Estimates, from a fitted model

Columns: ML-estimated high-frequency dielectric constant; ML-estimated formation enthalpy [eV/atom]; ML-estimated thermal conductivity [W/(m K)]
Br7Cd2Rb3: 3.03, -1.59, 0.56
Sr<sub>0.85</sub>Ca<sub>0.15</sub>O: 3.48, -3.11, 4.47
rhombohedral ScCl<sub>2.92</sub>I<sub>0.08</sub> (space group R-3, #148): 3.35, -2.35, 1.93
Ba<sub>2</sub>TbInS<sub>5</sub>: 5.2, -1.99, 0.95
LuTmV<sub>2</sub>Bi<sub>2</sub>O<sub>11</sub>: 4.67, -2.58, 1.97
ScAlFe<sub>3</sub>AgO<sub>8</sub>: 4.79, -2.24, 3.99
NaAgCa<sub>2</sub>N<sub>2</sub>: 5.5, -0.58, 2.75
MgAlO<sub>3</sub>: 2.97, -3.16, 16.2
Si<sub>3</sub>N<sub>3.5</sub>As<sub>0.5</sub>: 4.61, -1.08, 26.2
SbF<sub>5</sub>: 2.03, -2.26, 2.57
GaNaS<sub>2</sub>: 4.25, -1.18, 3.50
SiOsO<sub>4</sub>: 6.4, -1.99, 12.9
SrBe<sub>2</sub>Sb<sub>2</sub>: 10.5, -0.46, 6.7
MoI<sub>4</sub>: 7.2, -0.28, 1.25
LiClO<sub>3</sub>: 2.49, -0.78, 1.71
Sr3SnO5: 3.56, -2.83, 2.23